Estimates for ideal, clean interfaces

formula & theory & W$_{sep}$ [J/m²] \\
\hline
Fm-3m LaSe(100) on Fm-3m Au(100) & ML-r2SCAN+rVV10 & 1.97 \\
ZnGeO$_{3}$ (0001) [R$\bar{3}$]/Ar (100) [Fm$\bar{3}$m] stack & ML-r2SCAN+rVV10 & 0.16 \\
SrNb$_{4}$O$_{6}$ (001) [P4/mmm]/Ru (10$\bar{1}$1) [P6$_{3}$/mmc] stack & ML-r2SCAN+rVV10 & 2.12 \\
YCu$_{5}$ (0001) [P6/mmm]/PdAs$_{2}$ (111) [Pa$\bar{3}$] stack & ML-r2SCAN+rVV10 & 2.93 \\